Approximate values from a learned model for materials that may not exist (not simulated directly)

In2ZnRh (P42/mnm, No. 136) by ML-r²SCAN → smallest principal plasma frequency 3.12 eV
ZnRhYSi2 (I-4m2, No. 119) by ML-r²SCAN → smallest principal plasma frequency 3.93 eV